A fitted model's guesses for materials that may not exist.

We ran ML-r2SCAN on Yb₆PuIr₄Ru₂ (R3̄m) and found that its shear modulus μ is 41 GPa. When Sb in Cu at 700 K is calculated with ML-r2SCAN, the Gibbs free energy of grain boundary segregation is -0.7 eV. We ran ML-r2SCAN+rVV10 on Au(001) on ScN(001) (rock salt structure) (remark: this method failed a lab check) and found that its work of interfacial separation per unit area is 1.4 J m⁻². We ran ML-r2SCAN on AlN(0001̄) with a Nb₂Se overlayer and found that its energy per unit interface area is 1.8 J m⁻². We ran ML-r2SCAN on an ordered Mg₀.₂₅Zn₀.₇₅O(100) slab (Pm3̄m) and found that its surface energy per unit area is 0.9 J m⁻². When RbTl₂Mo₉Se₉ (P6₃/m) is calculated with ML-r2SCAN+rVV10, the E_form is -0.6 eV per atom. When a BGa₁₆Al₁₅As₃₂(110) slab (I4̄2m) is calculated with ML-r2SCAN, the surface energy per unit area is 0.8 J m⁻². When Al3Ge2Sb3O13 (R3c) is calculated with ML-r2SCAN, the optical permittivity ε_opt is 3.5. When a Si₀.₅₉₃₇₅Ge₀.₄₀₆₂₅/Si₀.₉₆₈₇₅Ge₀.₀₃₁₂₅ heterostructure, strained to Si₀.₅Ge₀.₅ (001) is calculated with ML-HSE06+SOC (remark: this method failed a lab check), the valence band discontinuity ΔEv (positive if higher in Si₀.₅₉₃₇₅Ge₀.₄₀₆₂₅) is 0.2 eV. When CdBeSe2 (Pna21) is calculated with ML-r2SCAN, the static dielectric constant ε0 is 9. When an YPt₃(100) contact to cubic ZnS(110) is calculated with ML-r2SCAN+rVV10 with HSE06 band edges (remark: this method failed a lab check), the Ec − EF at the interface is 1.5 eV. When a GaN channel with an amorphous W₀.₆Ge₀.₄O₂ dielectric is calculated with ML-r2SCAN with hybrid band edges (remark: a learned potential made the glass; this method failed a lab check), the conduction band offset (CBO, W₀.₆Ge₀.₄O₂ minus GaN) is 1.0 eV. We ran ML-r2SCAN on Ca₄HfZr₃S₁₂ (R3) and found that its shear modulus μ is 27 GPa. When LaNdSe₃ (Pnma) is calculated with ML-r2SCAN, the hole effective mass mh* is 0.6 m₀. We ran ML-r2SCAN+U and HSE06 on Sb₄SiTe₇ (P3̄m1) and found that its optical permittivity ε_opt is 30. When largely disordered AlZn on amorphous HfSiO4 is calculated with ML-r2SCAN (remark: a learned potential made the glass), the work of separation with slabs frozen at the interface geometry is 1.2 J m⁻².